Machine-learning estimates for possibly hypothetical materials

the Co2SiO5(010) surface (P21/c) (from the bulk band edges) was studied in ML-r2SCAN, where its ionization energy equals 7.4 eV.